HgIrSO6 (P-31c) by ML-r2SCAN+rVV10 => predicted band-gap energy 0.00 eV
GaSb/In0.25Al0.75As interface grown on In0.375Al0.625As(001) by ML-HSE06 with spin–orbit coupling (remark: this method failed a lab check) => ΔEv (GaSb relative to In0.25Al0.75As) 1.34 eV
Ni8Ga7Ge (R3) by ML-DFT-PBEsol => bulk elastic modulus 166 GPa
YPd5Sn2 (Immm) by ML-DFT-r2SCAN => predicted band-gap energy 0.00 eV